Surrogate-model predictions

Fd-3m YIr2(110) on P-43m Cu3VS4(110) | ML-r2SCAN+rVV10 (remark: this method failed a lab check: work of separation) | interfacial work of separation 2.57 J m⁻²
Fddd TiGe2(001) on P-31c Ti6O(0001) | ML-r2SCAN+rVV10 | interfacial work of separation 4.38 J m⁻²
fcc Ag (110) grown on cubic GaSb (110) | ML-r2SCAN+rVV10 (remark: this method failed a lab check: work of separation) | interfacial work of separation 1.11 J m⁻²
film of Tl (0001) on Ta-terminated TaN (0001) (tungsten carbide structure) | ML-r2SCAN+rVV10 (remark: this method has passed no lab check, and failed one on pairs that react) | interfacial work of separation 2.47 J m⁻²
hexagonal Re (10-10) grown on tetragonal Zr3Te (100) | ML-r2SCAN+rVV10 | interfacial work of separation 3.69 J m⁻²
Cmcm ScGe(111) on I4/mmm In(101) | ML-r2SCAN+rVV10 | interfacial work of separation 1.24 J m⁻²
film of Na (110) on LiF (001) (rock salt structure) | ML-r2SCAN+rVV10 (remark: this method failed a lab check: a work of adhesion's change between two substrates) | interfacial work of separation 0.21 J m⁻²
tetragonal CaHCl (001) grown on hexagonal LaSeF (10-10) | ML-r2SCAN+rVV10 | interfacial work of separation 0.35 J m⁻²
hexagonal CdS (0001)A grown on hexagonal Li3P (0001) | ML-r2SCAN+rVV10 | interfacial work of separation 1.27 J m⁻²
orthorhombic W2C (101) grown on hexagonal NbSe2 (0001) | ML-r2SCAN+rVV10 | interfacial work of separation 2.49 J m⁻²
cubic FeCo (110) grown on trigonal Co2AlSi2 (01-11) | ML-r2SCAN+rVV10 | interfacial work of separation 3.96 J m⁻²
fcc Au (110) grown on Td-TaIrTe4 (001) | ML-r2SCAN+rVV10 | interfacial work of separation 0.96 J m⁻²
Fm-3m Co2MnSi(111) on I4/mmm In(110) | ML-r2SCAN+rVV10 | interfacial work of separation 2.78 J m⁻²
cubic ZnS (100) grown on tetragonal CuBSe2 (101) | ML-r2SCAN+rVV10 | interfacial work of separation 1.08 J m⁻²
α2-Ti3Al (20-21) grown on hexagonal PdTe (10-10) | ML-r2SCAN+rVV10 | interfacial work of separation 2.82 J m⁻²
Cmcm NbB(010) on Pnma Ni2Si(100) | ML-r2SCAN+rVV10 | interfacial work of separation 5.17 J m⁻²
CsCl-type TbZn (110) grown on cubic TiRu (110) | ML-r2SCAN+rVV10 | interfacial work of separation 3.36 J m⁻²
CsCl-type HoHg (110) grown on tetragonal LaCuOSe (100) | ML-r2SCAN+rVV10 (remark: this method failed a lab check: work of separation) | interfacial work of separation 1.69 J m⁻²
cubic CoSi (100) grown on hexagonal CrSi2 (10-10) | ML-r2SCAN+rVV10 (remark: this method failed a lab check: work of separation) | interfacial work of separation 3.41 J m⁻²
hexagonal BaAg5 (11-21) grown on cubic LuRh2 (100) | ML-r2SCAN+rVV10 | interfacial work of separation 2.57 J m⁻²
cubic VN (100) grown on hexagonal AgCoO2 (0001) | ML-r2SCAN+rVV10 (remark: this method failed a lab check: work of separation) | interfacial work of separation 1.4 J m⁻²
hexagonal Mg (10-10) grown on orthorhombic PtGe (101) | ML-r2SCAN+rVV10 | interfacial work of separation 2.46 J m⁻²
hexagonal Mn5Ge3 (10-10) grown on AlB2-type YSi2 (10-10) | ML-r2SCAN+rVV10 | interfacial work of separation 2.12 J m⁻²
Pm-3n Nb3Au(111) on P-3m1 Sb2Te(0001) | ML-r2SCAN+rVV10 | interfacial work of separation 2.36 J m⁻²